Neural-network predictions for real and hypothetical materials (not calculations)

ML-r2SCAN gives Ga and W on each other's sites in WGa12 in Im-3 (charge: 0) an antisite pair formation energy (nearby sites) of 2.18 eV.

ML-r2SCAN+U gives V and S on each other's sites in Ba2VSF6 in Fm-3m (charge: 0) an antisite pair formation energy (nearby sites) of 5.67 eV.

ML-r2SCAN gives a single Fe ↔ Cr site swap in monoclinic Cr2FeSi2 (chromium iron silicide) in C2/m (charge: 0) an antisite pair formation energy (nearby sites) of 0.46 eV.

ML-r2SCAN predicts that a single Al ↔ Y site swap in cubic intermetallic YScAl2 in Fm-3m (charge: 0) has an antisite pair formation energy (nearby sites) of 1.84 eV.